Output of a DFT surrogate for materials that may not exist (not simulated directly)

Formula; Space group; Method; ΔE_f [eV per atom]
BaSr₃In₄Au₄; P4/mmm, #123; ML-r2SCAN meta-GGA; -0.67